Estimated by a model fitted to DFT

* LaMg₃(110)/Sb₂Te(0001): ML-predicted r²SCAN+rVV10 work of separation per unit area 1.09 J/m2
* MoO₃(100)/LaTaO₄(100): ML-predicted r²SCAN+rVV10 work of separation per unit area 0.56 J/m2
* CrO₂(110)/PtTe₂(0001): ML-predicted r²SCAN+rVV10 work of separation per unit area 0.72 J/m2
* HfSi(001)/MoP(101̄0): ML-predicted r²SCAN+rVV10 work of separation per unit area 2.61 J/m2
* VP(101̄0)/In₂Si₂O₇(110): ML-predicted r²SCAN+rVV10 (remark: this method failed a lab check: work of separation) work of separation per unit area 1.04 J/m2
* BaNb₇O₉(001)/Au(111): ML-predicted r²SCAN+rVV10 work of separation per unit area 1.36 J/m2
* TbTe(100)/Ba₂HfS₄(001): ML-predicted r²SCAN+rVV10 (remark: this method failed a lab check: work of separation) work of separation per unit area 0.5 J/m2
* C2/m Nb2Se(001) on P63/mmc Ti(10-11): ML-predicted r²SCAN+rVV10 work of separation per unit area 2.58 J/m2
* P3221 SiO2(10-11) on Pm-3m Ca3BiN(110): ML-predicted r²SCAN+rVV10 work of separation per unit area 2.11 J/m2
* CrSb(0001)/PbS(110): ML-predicted r²SCAN+rVV10 (remark: this method failed a lab check: work of separation) work of separation per unit area 1.18 J/m2
* Ir₂Si(010)/HfB₁₂(110): ML-predicted r²SCAN+rVV10 work of separation per unit area 4.84 J/m2
* Sb₂Te₂Se(0001)/cubic GeTe(111): ML-predicted r²SCAN+rVV10 work of separation per unit area 0.45 J/m2
* Re-terminated ReB₂(0001) with an Au(001) overlayer: ML-predicted r²SCAN+rVV10 (remark: this method has passed no lab check, and failed one on pairs that react) interface separation energy 3.59 J/m2
* Hf₃Si₂(100)/Fe(110): ML-predicted r²SCAN+rVV10 work of separation per unit area 3.93 J/m2
* PaAs₂(001)/BaSnO₃(100): ML-predicted r²SCAN+rVV10 (remark: this method failed a lab check: work of separation) work of separation per unit area 1.99 J/m2
* InP(100)/CuGaO₂(011̄2): ML-predicted r²SCAN+rVV10 work of separation per unit area 0.81 J/m2